Estimates for ideal, clean interfaces

crystal; theory; remark; separation work [J/m2]
Mn2Au(001)/PbBr2(001); surrogate r2SCAN+rVV10; this method failed a lab check: work of separation; 0.92